Estimates, from a fitted model

# ML-estimated heat of formation [eV/atom]; ML-estimated polycrystalline shear modulus [GPa]
AgF19Rb6Si3 -3.18 10.0
TaF0.0249P0.8051 -0.85 108
CaO5Sr2Ti -3.35 60
F3LiZn -2.86 38.7
TeMo2 -0.09 37.1
Ba3Pt -0.53 5.8
C2Mn3 -0.11 125
Si23Sr4 -0.18 51
K2SeS0.12O3.88 -1.68 13.0
Cl2Cu3H2O5S -0.99 16.1
F2O9Pb3Rb2Te3 -1.56 16.1
BaSe13 -0.25 9.0
Cl12NaPrRb4Re -2.00 8.4
CaFe2S4 -1.03 21.0
Cs2PdBr2.64Cl1.36 -1.52 5.4
H3O5PZn (P-1) -1.77 23.2